The reference value for the ML-estimated c lattice parameter of tetragonal SmB2C2 (P4/mbm, tetragonal) is 3.391 ångströms.